Values estimated by a neural network for known or invented materials (not calculations)

At the ML-r²SCAN level, a (113)-oriented ScTi<sub>2</sub>ZnN surface (No. 123) shows a workfunction of 3.46 eV. According to ML-r2SCAN and r2SCAN+rVV10, CuNb<sub>2</sub>F<sub>12</sub> (No. 2) has a static ε<sub>r</sub> of 5.92. At the ML-r2SCAN+rVV10 level, the (15-1) surface of Zn3Cd7F20 (C2/m) shows a surface energy γ of 0.65 J/m2. At the ML-HSE06 level, C on N's site in Al5C3N (P63mc) (remark: further charges may be stable) shows an acceptor ionization energy (0/-1) of 0.10 eV.